Surrogate-model predictions

Mn in the Ni matrix (T = 850 K) was studied in ML-DFT (r2SCAN), where its segregation free energy at grain boundaries (ΔF_seg) equals -0.2 eV.